- InGaAs (25% In)/InAsP (62.5% P) heterojunction, strained to Si0.25Ge0.75 (001): ML-HSE06+SOC (remark: this method failed a lab check) hole barrier from the first layer into the second 0.11 eV
- Al0.9375Ga0.0625As0.9375Sb0.0625/Al0.5Ga0.5As0.75Sb0.25 heterojunction, strained to GaAs (001): ML-HSE06+SOC (remark: this method failed a lab check) hole barrier from the first layer into the second -0.54 eV
- In0.1875Al0.5625Ga0.25N/AlGaN (25% Al) heterojunction, strained to AlN (0001): ML-HSE06+SOC (remark: this method failed a lab check) hole barrier from the first layer into the second 0.07 eV
- SiGe (53.125% Ge)/SiGe (12.5% Ge) heterojunction, strained to Si (001): ML-HSE06+SOC (remark: this method failed a lab check) hole barrier from the first layer into the second 0.43 eV
- GaSb/InAlAs (25% In) heterojunction, strained to InP (001): ML-HSE06+SOC (remark: this method failed a lab check) hole barrier from the first layer into the second 1.20 eV
- AlAsP (18.75% P)/ZnSeTe (31.25% Te) heterojunction, strained to AlAs0.45P0.55 (110): ML-HSE06+SOC (remark: this method failed a lab check) hole barrier from the first layer into the second -0.23 eV
- In0.375Ga0.625Sb/In0.5Al0.5As0.5P0.5 on InP(001): ML-HSE06+SOC (remark: this method failed a lab check) hole barrier from the first layer into the second 1.39 eV
- InAlN (37.5% In)/AlGaN (12.5% Al) heterojunction, strained to Al0.375Ga0.625N (0001): ML-HSE06+SOC (remark: this method failed a lab check) hole barrier from the first layer into the second 0.19 eV